compound & theory & remark & separation work [J/m^2] \\
\hline
Cu$_{3}$Au(111) on a C-terminated WC(0001) substrate & ML-r²SCAN+rVV10 & this method failed a lab check & 3.80 \\